Machine-learning estimates for possibly hypothetical materials (not first-principles results):

At the ML-HSE06 level, the AgGd2RbS4(100) surface (space group Cmcm) (from the bulk band edges) shows a VBM depth below vacuum of 5.14 eV.

At the ML-r2SCAN+rVV10 level, AlOsMnV (space group F-43m) shows a bulk elastic modulus of 190 GPa.

At the ML-HSE06 level, the NiGd2RbS4(110) surface (space group Cmcm) (from the bulk band edges) shows a VBM depth below vacuum of 4.25 eV.

At the ML-r2SCAN+rVV10 level, InBa2SbAs (space group P2_1/m) shows a bulk elastic modulus of 29.2 GPa.

According to ML-r2SCAN+rVV10, amorphous Zr93Ti7 oxide (remark: a learned potential made the glass) has a volumetric mass density of 5.43 g cm⁻³.

According to ML-r2SCAN+rVV10 with HSE06 band edges, P21/m Ta2Se3(10-1) on P41212 SiO2(100) (remark: this method failed a lab check) has a Schottky barrier to the conduction band of 3.31 eV.

According to ML-r²SCAN, RuSc8Si7O28 (space group Cm) (temperature: 300) has a lattice contribution to the thermal conductivity at room temperature (directional average, single isotope per element, r2SCAN + BTE) of 5.2 W m-1 K-1.

At the ML-r2SCAN+rVV10 level, CaCoC (space group P4/nmm) shows a plasma frequency of 3.32 eV.